ML estimates for possibly hypothetical materials (not calculations)

[ML-r2SCAN+rVV10] Cs2Ce2PaSe6 (C2/m): elastic shear modulus = 14.8 GPa
[ML-r2SCAN+rVV10 with HSE06 band edges] monolayer InSe on TiTe2 (remark: this method failed a lab check): n-type SBH = 0.92 eV
[ML-r²SCAN] MgNi3Se4 (P-43m) (remark: without LO-TO splitting): highest Γ-point phonon frequency = 313 cm^-1
[ML-HSE] SrAgAs (P-62m): estimated bandgap energy = 0.08 eV
[ML-r2SCAN+rVV10 with HSE06 band edges] Im-3m Ta(110) on Pnma InSbS3(001) (remark: this method failed a lab check): n-type SBH = 0.49 eV
[ML-r2SCAN+rVV10 with HSE06 band edges] P63/mmc MoSe2(0001) with a Pna21 ZnGeN2(010) overlayer: valence band offset of ZnGeN2 with respect to MoSe2 = -1.27 eV
[ML-r2SCAN+rVV10] KTlCaCl4 (I4mm): m_h* = 2.86 m_e
[ML-r²SCAN] ZrZnGa11Cu6 (Immm): plasma frequency ω_p = 4.94 eV
[ML-r²SCAN] Mn(H2PO4)2 (C2/c), T/K = 300: lattice thermal conductivity without isotope scattering = 2.14 W m-1 K-1
[ML-r2SCAN with hybrid band edges] a-Sc0.7Si0.3O1.65–MoTe2 monolayer interface (remark: a learned potential made the glass; this method failed a lab check): conduction band offset (Sc0.7Si0.3O1.65 relative to MoTe2) = 2.13 eV
[ML-r2SCAN+rVV10] I4/mmm WSi2(001)/I41md NbAs(001) interface (remark: this method failed a lab check): interface separation energy = 4.65 J/m2
[ML-r2SCAN with HSE06 band edges] Ruddlesden–Popper Ba3Zr2O7, N replacing O, Δμ at the growth limit of lowest defect ΔH_f (remark: further charges may be stable): E_form (E_F at midgap) = 1.46 eV
[ML-RPBE] Sr2Ca2Zn10NiPt (R3m), (10-11) surface plane: RPBE ΔE_ads(*H) = -0.27 eV
[ML-r2SCAN with HSE06's shift] non-crystalline SiSrOxNy (Si:Sr = 64:36, O:N = 27:73) (remark: a learned potential made the glass; this method failed a lab check): estimated Tauc gap = 4.11 eV
[ML-r²SCAN] Zr2TiN (Immm): room-temperature resistivity = 30.8 micro-ohm cm
[ML-r²SCAN] Sc2ZnGa2 (C2/m): heat of formation = -0.60 eV per atom
[ML-r2SCAN+rVV10] Fm-3m Au(110) on Pm-3m SrTiO3(100), fit 3 (remark: this method failed a lab check): interface separation energy = 1.01 J/m2
[ML-HSE] B14H18As2I4N2 (P-1): estimated bandgap energy = 3.64 eV
[ML-HSE06 with spin–orbit coupling] GaAs0.125Sb0.875/Al0.8125Ga0.1875As0.75Sb0.25 heterostructure grown on GaP0.25Sb0.75(001) (remark: this method failed a lab check): conduction band offset of Al0.8125Ga0.1875As0.75Sb0.25 with respect to GaAs0.125Sb0.875 = 0.03 eV
[ML-r2SCAN with HSE06 band edges] ordered Sn0.25Ge0.75O2 (Immm), Ga replacing Sn (remark: further charges may be stable): transition level ε(+/0) measured from the VBM = 0.30 eV
[ML-r²SCAN] a-Fe0.74Al0.16Ta0.1 (remark: a learned potential made the glass): mass density = 8.22 g/cm³
[ML-r²SCAN] LiPt3AlSi5 (Imm2): estimated bandgap energy = 0.00 eV
[ML-r²SCAN] HoNi4Ru2O (Pnma), Ni–O exchange defect, charge: 0: site-exchange energy for two neighboring atoms = 2.24 eV
[ML-HSE06 with spin–orbit coupling] In0.875Al0.125P/In0.5Ga0.5P heterostructure grown on GaAs(001) (remark: this method failed a lab check): conduction band offset of In0.5Ga0.5P with respect to In0.875Al0.125P = 0.15 eV